Throughout this document, values are a machine-learned model's estimates of what the named functional would produce, not calculations or measurements. Some random noise has been added.

Property: interfacial work of separation; system: the interface between gallium(010) and calcium titanate (001) (orthorhombic perovskite type) containing N at an areal density of 4.0 nm^-2 (remark: this method failed a lab check: a work of adhesion's change between two substrates); ML-predicted r2SCAN+rVV10 value: 0.7 J m⁻².
The ML-predicted r2SCAN value of the relaxed separation work for osmium(0001) on rhenium diboride (11-20) (rhenium diboride type) with S impurities at 4.0e14 cm⁻² trapped beneath the film (remark: not checked against measurements) is 2.0 J m⁻².
Here the relaxed interfacial work of separation for vanadium(110) on lithium tantalate (10-10) (lithium niobate type) with 0.59 ML of Al trapped beneath the film (remark: this method failed a lab check: a work of adhesion's change between two substrates) is given by ML-predicted r2SCAN+rVV10 as 1.3 J m⁻².
This section concerns a film of zinc(0001) on titanium disilicide (001) (C49 structure) with H at 4.2 atoms per nm² at the interface (remark: not checked against measurements), whose relaxed separation work in ML-predicted r2SCAN is 1.0 J m⁻².
In the ML-predicted r2SCAN+rVV10 description of a layer of chromium(110) on a substrate of yttrium oxide (110) (bixbyite type) with 2.5 atoms/nm² of N sandwiched between them (remark: this method failed a lab check: a work of adhesion's change between two substrates), the relaxed separation work is 1.24 J m⁻².
The short answer is that the ML-predicted r2SCAN+rVV10 relaxed work of separation for the osmium(0001)-on-calcium fluoride (111) (fluorite type) interface carrying 5.6 atoms/nm² of Si (remark: this method failed a lab check: a work of adhesion's change between two substrates) is 0.5 J m⁻².
The table lists the ML-predicted r2SCAN+rVV10 work of separation for strontium(001) on zirconium carbide (001) (rock salt type) with O impurities at 7.7e14 cm⁻² where the two meet (remark: this method has passed no lab check, and failed one on pairs that react) as about 0.4 J m⁻².
For the work of separation (relaxed, with the impurity staying on whichever surface gives the lower energy) for the copper(001)/vanadium nitride (110) (rock salt type) junction incorporating Cl impurities at 2.1e14 cm⁻² (remark: this method has passed no lab check, and failed one on pairs that react), the ML-predicted r2SCAN+rVV10 value is about 1.55 J m⁻².
ML-predicted r2SCAN | ruthenium(0001) on strontium fluoride (110) (fluorite type) with P at 0.13 monolayer coverage trapped beneath the film (remark: not checked against measurements) | relaxed work of separation (cost per unit area of detaching the film, with the impurity on the more favourable face) | about 0.0 J m⁻²
The work of separation after relaxation that ML-predicted r2SCAN+rVV10 assigns to an interface holding 1.1e15 Zr atoms per square centimetre between lanthanum(111) and W-ended tungsten carbide (0001) (tungsten carbide type) (remark: this method has passed no lab check, and failed one on pairs that react) is 2.41 J m⁻².
When the interface between platinum(001) and strontium molybdate (112) (scheelite type) containing 12.1 atoms/nm² of O (remark: not checked against measurements) is treated with ML-predicted r2SCAN, the relaxed work of separation (cost per unit area of detaching the film, with the impurity on the more favourable face) is 0.21 J m⁻².
With the ML-predicted r2SCAN functional, the film-substrate work of separation (including relaxation, with the impurity remaining on the surface where it is more stable) for the tin(100)/zinc tungstate (010) (wolframite type) junction incorporating a sheet density of 4.4e14 C atoms per cm² (remark: not checked against measurements) works out to about 0.2 J m⁻².
In ML-predicted r2SCAN, the film-substrate work of separation (including relaxation, with the impurity remaining on the surface where it is more stable) associated with the aluminum(111)/molybdenum disilicide (101) (molybdenum disilicide type) interface after the addition of 1/3 ML of S (remark: not checked against measurements) is 0.7 J m⁻².
